{"formula": "Hf3Cr–amorphous ZrO2 interface", "xc": "ML-r²SCAN", "remark": "a learned potential made the glass", "ideal work of separation with unrelaxed surfaces [J/m^2]": 4.35}